Machine-learning estimates, not calculations

tetragonal zirconia(100) on a Bi2Te2Se(0001) substrate by surrogate r2SCAN+rVV10 → work of separation W_sep 0.46 J m-2
interface between niobium(110) and carbon(001) (diamond structure) by surrogate r2SCAN+rVV10 (remark: this method failed its lab check) → work of separation W_sep 4.27 J m-2